Output of a DFT surrogate for known or invented materials (not first-principles results)

Calculations on a fcc platinum(111)/titanium dioxide (110) [P4_2/mnm] stack with ML-r2SCAN+rVV10 (remark: this method failed a lab check) yield a work per unit area to separate the interface into two free surfaces of 0.9 J m⁻². Calculations on P63/mmc PtSb(10-10) on Fm-3m NaH(100) with ML-r2SCAN+rVV10 (remark: this method failed a lab check) yield a work per unit area to separate the interface into two free surfaces of 0.3 J m⁻². Calculations on a cubic carbon(100)/cubic zinc aluminate (100) stack with ML-r2SCAN+rVV10 (remark: this method failed a lab check) yield a work per unit area to separate the interface into two free surfaces of 3.6 J m⁻². With ML-r2SCAN+rVV10, we obtain for I23 Bi12GeO20(110) on Fm-3m Co2FeSi(110) (remark: this method failed a lab check) a work per unit area to separate the interface into two free surfaces of 1.4 J m⁻². Calculations on a bcc tungsten(111)/cubic boron arsenide (111)B stack, lattice match 2 with ML-r2SCAN+rVV10 (remark: this method failed a lab check) yield a work per unit area to separate the interface into two free surfaces of 4.1 J m⁻². With ML-r2SCAN+rVV10, we obtain for a rhombohedral Ba3Nb2O8(01-12)/cubic Ca3BiN(110) stack (remark: this method failed a lab check) a work per unit area to separate the interface into two free surfaces of 0.9 J m⁻². Calculations on P21/m TiS3(001) on P42/mnm SnO2(100), fit 2 with ML-r2SCAN+rVV10 (remark: this method failed a lab check) yield a work per unit area to separate the interface into two free surfaces of 0.3 J m⁻². Calculations on an orthorhombic Bi2TeO6(010)/trigonal calcium iodide (0001) stack with ML-r2SCAN+rVV10 (remark: this method failed a lab check) yield a work per unit area to separate the interface into two free surfaces of 0.2 J m⁻². With ML-r2SCAN+rVV10, we obtain for a hexagonal barium nickelate (11-20)/rhombohedral nickel subsulfide (10-11) stack (remark: this method failed a lab check) a work per unit area to separate the interface into two free surfaces of 1.1 J m⁻². Calculations on a cubic YMg(100)/cubic strontium oxide (100) stack with ML-r2SCAN+rVV10 (remark: this method failed a lab check) yield a work per unit area to separate the interface into two free surfaces of 1.0 J m⁻². Calculations on a monoclinic hafnium oxide (11-1)/tetragonal copper aluminum disulfide (101) stack with ML-r2SCAN+rVV10 (remark: this method failed a lab check) yield a work per unit area to separate the interface into two free surfaces of 1.3 J m⁻². Calculations on a cubic TiW(110) [bcc (110)]/orthorhombic BaAg2(121) stack with ML-r2SCAN+rVV10 (remark: this method failed a lab check) yield a work per unit area to separate the interface into two free surfaces of 2.1 J m⁻². Calculations on P6/mmm HfB2(0001) on Fm-3m MgO(100) with ML-r2SCAN+rVV10 (remark: this method failed a lab check) yield a work per unit area to separate the interface into two free surfaces of 1.1 J m⁻². With ML-r2SCAN+rVV10, we obtain for R-3m B6P(01-12) on I-42d AgAlTe2(103), fit 4 (remark: this method failed a lab check) a work per unit area to separate the interface into two free surfaces of 1.8 J m⁻². With ML-r2SCAN+rVV10, we obtain for a Heusler Co2MnGe(100)/rock-salt terbium nitride (100) stack (remark: this method failed a lab check) a work per unit area to separate the interface into two free surfaces of 2.4 J m⁻². With ML-r2SCAN+rVV10, we obtain for I4/mmm Na2HgO2(110) on R-3c NdAlO3(01-12) (remark: this method failed a lab check) a work per unit area to separate the interface into two free surfaces of 1.2 J m⁻². Calculations on Fm-3m TiC(100) on P-4m2 HgCdS2(001) [zincblende (100)] with ML-r2SCAN+rVV10 (remark: this method failed a lab check) yield a work per unit area to separate the interface into two free surfaces of 0.7 J m⁻². With ML-r2SCAN+rVV10, we obtain for a rhombohedral diyttrium carbide (0001)/monoclinic AlGa3N4(010) [wurtzite (11-20)] stack (remark: this method failed a lab check) a work per unit area to separate the interface into two free surfaces of 2.5 J m⁻². Calculations on a tetragonal tin(101)/cubic YPd3(111) stack with ML-r2SCAN+rVV10 (remark: this method failed a lab check) yield a work per unit area to separate the interface into two free surfaces of 2.4 J m⁻². With ML-r2SCAN+rVV10, we obtain for a monoclinic Pt3Si(11-1)/rhombohedral Zr3O(10-11) stack (remark: this method failed a lab check) a work per unit area to separate the interface into two free surfaces of 4.5 J m⁻². With ML-r2SCAN+rVV10, we obtain for an orthorhombic CaTi2O4(001)/orthorhombic GeAsSe(001) stack (remark: this method failed a lab check) a work per unit area to separate the interface into two free surfaces of 1.1 J m⁻². Calculations on a hexagonal cobalt(10-10)/cubic calcium sulfide (100) stack with ML-r2SCAN+rVV10 (remark: this method failed a lab check) yield a work per unit area to separate the interface into two free surfaces of 1.2 J m⁻². Calculations on a tetragonal InGaP2(100) [zincblende (110)]/rhombohedral LaSb5O12(10-14) stack with ML-r2SCAN+rVV10 (remark: this method failed a lab check) yield a work per unit area to separate the interface into two free surfaces of 1.1 J m⁻². With ML-r2SCAN+rVV10, we obtain for Pnma YAlO3(001) on I-42m Cu2HgSiTe4(001) (remark: this method failed a lab check) a work per unit area to separate the interface into two free surfaces of 0.6 J m⁻².